Formula & Theory & Unrelaxed W$_{sep}$ [J/m²] \\
\hline
ZrSiSe/monolayer HfS$_{2}$ contact & ML-r²SCAN+rVV10 & 0.25 \\
Cu(100)/monolayer GeSe contact & ML-r²SCAN+rVV10 & 1.34 \\
Ir(100)/monolayer SnSe contact & ML-r²SCAN+rVV10 & 2.93 \\
AuAl$_{2}$(111)/monolayer GaTe contact & ML-r²SCAN+rVV10 & 0.44 \\